Q: What does ML-HSE give for Cl₆KRbSn₂ in #1?
A: The predicted Eg is 3.67 eV.

Q: What does ML-HSE give for B₂Cs₆O₃₉Pu₉Rh₃ in #122?
A: The predicted Eg is 1.75 eV.

Task: estimate the ML-HSE result for Cl₄NbORb in #5.
Answer: predicted Eg 3.73 eV

Q: What does ML-HSE06+D3 give for IInPbTe₂ in #11?
A: The predicted Eg is 1.52 eV.

Task: estimate the ML-HSE result for K₂O₆UY in #225.
Answer: predicted Eg 3.31 eV

Q: What does ML-HSE give for Ba₂O₅Te in #1?
A: The predicted Eg is 3.87 eV.

Task: estimate the ML-HSE result for BaGdNbO₆Sr in #2.
Answer: predicted Eg 4.59 eV

Q: What does ML-DD-RSH-CAM with spin-orbit coupling give for Al2AsP in P4/mcc?
A: The predicted Eg is 2.03 eV.

Task: estimate the ML-HSE result for F₁₂SrV₂ in #4.
Answer: predicted Eg 4.96 eV

Task: estimate the ML-HSE result for BaF₄ in #11.
Answer: predicted Eg 3.58 eV

Q: What does ML-HSE give for As₂Ca₁₀S₇ in #36?
A: The predicted Eg is 1.70 eV.

Task: estimate the ML-PBE0 result for BiF₃Lu₂O₃ in #11.
Answer: predicted Eg 5.44 eV

Q: What does ML-HSE give for AsBCsH in #156?
A: The predicted Eg is 2.54 eV.

Q: What does ML-HSEsol give for LiBaGaP2 in P21/c?
A: The predicted Eg is 1.40 eV.

Task: estimate the ML-HSE result for GeSiSr₂Zn₂ in #187.
Answer: predicted Eg 0.00 eV

Q: What does ML-HSE give for PTeOF7 in Cm?
A: The predicted Eg is 6.36 eV.